Estimates from a network trained on simulations for possibly hypothetical materials (not first-principles results).

With ML-r²SCAN+rVV10 with HSE06 band edges, we obtain for P3121 GeO2(10-11) on P6322 SrTa4O11(10-12) a valence band lineup (GeO₂ measured from SrTa₄O₁₁) of -1.31 eV.

Calculations on ZnO (101̄0) with a LaSeF (101̄4) overlayer with ML-r²SCAN+rVV10 with HSE06 band edges yield a valence band lineup (LaSeF measured from ZnO) of 1.22 eV.

With ML-r²SCAN+rVV10 with HSE06 band edges, we obtain for InAs (110) with a MgCl₂ (0001) overlayer a valence band lineup (MgCl₂ measured from InAs) of -3.94 eV.

Calculations on I-42d CdSiAs2(110) on Pm-3m CsBr(110) with ML-r²SCAN+rVV10 with HSE06 band edges yield a valence band lineup (CdSiAs₂ measured from CsBr) of 2.20 eV.

With ML-r²SCAN+rVV10 with HSE06 band edges, we obtain for BaAgP (0001) with a LaYO₃ (001) overlayer a valence band lineup (LaYO₃ measured from BaAgP) of -3.90 eV.

Calculations on RuSb₂ (010) with a MgI₂ (0001) overlayer, fit 2 with ML-r²SCAN+rVV10 with HSE06 band edges yield a valence band lineup (MgI₂ measured from RuSb₂) of -1.63 eV.

With ML-r²SCAN+rVV10 with HSE06 band edges, we obtain for AgBr (100) with a Na₂PtO₂ (011) overlayer a valence band lineup (Na₂PtO₂ measured from AgBr) of 0.83 eV.

With ML-r²SCAN+rVV10 with HSE06 band edges, we obtain for Sr₂TiO₄ (001) with a CdSnP₂ (100) overlayer a valence band lineup (CdSnP₂ measured from Sr₂TiO₄) of 2.33 eV.

With ML-r²SCAN+rVV10 with HSE06 band edges, we obtain for InS (010) with a LaSeF (0001) overlayer a valence band lineup (LaSeF measured from InS) of 0.28 eV.

Calculations on F-43m GaN(110) on P-4m2 HgCdTe2(001) [zincblende (100)] with ML-r²SCAN+rVV10 with HSE06 band edges yield a valence band lineup (GaN measured from HgCdTe₂) of -1.21 eV.

Calculations on Si (111) with a SrS (100) overlayer, fit 2 with ML-r²SCAN+rVV10 with HSE06 band edges yield a valence band lineup (SrS measured from Si) of -2.36 eV.

With ML-r²SCAN+rVV10 with HSE06 band edges, we obtain for Ag₃PSe₄ (010) with a CaS (100) overlayer a valence band lineup (CaS measured from Ag₃PSe₄) of -0.38 eV.

With ML-r²SCAN+rVV10 with HSE06 band edges, we obtain for Ag₃AsSe₃ (112̄0) with an InBr (010) overlayer a valence band lineup (InBr measured from Ag₃AsSe₃) of -0.03 eV.

With ML-r²SCAN+rVV10 with HSE06 band edges, we obtain for MgMoN₂ (101̄2) with a BaZnO₂ (011̄2) overlayer a valence band lineup (BaZnO₂ measured from MgMoN₂) of -2.77 eV.

Calculations on SrF₂ (110) with a hexagonal BN (0001) overlayer with ML-r²SCAN+rVV10 with HSE06 band edges yield a valence band lineup (BN measured from SrF₂) of 2.09 eV.

Calculations on OsSb₂ (110) with a BeTe (110) overlayer with ML-r²SCAN+rVV10 with HSE06 band edges yield a valence band lineup (BeTe measured from OsSb₂) of -0.01 eV.

With ML-r²SCAN+rVV10 with HSE06 band edges, we obtain for Sr₂TiO₄ (001) with an Al₅C₃N (0001) overlayer a valence band lineup (Al₅C₃N measured from Sr₂TiO₄) of 2.32 eV.

With ML-r²SCAN+rVV10 with HSE06 band edges, we obtain for B₄C (010) with a KI (100) overlayer a valence band lineup (KI measured from B₄C) of -1.10 eV.

With ML-r²SCAN+rVV10 with HSE06 band edges, we obtain for I4/mmm Pr2O2Te(103) on P4mm SrTiO3(210) (remark: 4f levels left out) a valence band lineup (Pr₂O₂Te measured from SrTiO₃) of 2.16 eV.

Calculations on Pnma LaYO3(110) on Fm-3m SrF2(111) with ML-r²SCAN+rVV10 with HSE06 band edges yield a valence band lineup (LaYO₃ measured from SrF₂) of 3.58 eV.

With ML-r²SCAN+rVV10 with HSE06 band edges, we obtain for MgS (100) with an Ar (110) overlayer a valence band lineup (Ar measured from MgS) of -5.45 eV.

With ML-r²SCAN+rVV10 with HSE06 band edges, we obtain for R-3m SrCN2(01-12) on P21/c TaOP(11-1) a valence band lineup (SrCN₂ measured from TaOP) of -1.03 eV.

Calculations on MoSe₂ (0001) with a ZnSnSb₂ (100) overlayer, fit 2 with ML-r²SCAN+rVV10 with HSE06 band edges yield a valence band lineup (ZnSnSb₂ measured from MoSe₂) of 0.82 eV.

Calculations on SrZnO₂ (001) with a KF (100) overlayer with ML-r²SCAN+rVV10 with HSE06 band edges yield a valence band lineup (KF measured from SrZnO₂) of -3.51 eV.